P₀.₆Er₀.₄O₂.₁/4H-SiC insulator-semiconductor interface by ML-r2SCAN with hybrid band edges (remark: a learned potential made the glass; this method failed a lab check; 4f levels left out) → CBM of P₀.₆Er₀.₄O₂.₁ relative to 4H-SiC 3.2 eV